Estimates, from a fitted model

For each compound: ML-estimated enthalpy of formation [eV/atom]; ML-estimated bulk modulus [GPa]; ML-estimated volume per atom [Å^3]; ML-estimated Debye temperature [K]; ML-estimated temperature of fusion [kelvin]
PbBr4 -0.56 11.3 36.1 102 394
Ta2Pt17 [R-3m, #166] -0.31 277 15.20 251 2000
MoSn2Se6 [P42/mnm, #136] -0.43 38.5 24.1 189 1044
Li3WNO3 -1.96 49.7 11.97 385 1221
CsLi3PbO4 [P-1, #2] -1.70 54 13.96 307 1132
EuBr2 -2.38 28.8 31.8 162 1044
Zr4Co3 [P6/mmm] -0.34 121 17.28 277 1414
NbNi0.18Pd1.82 -0.35 205 15.21 338 1741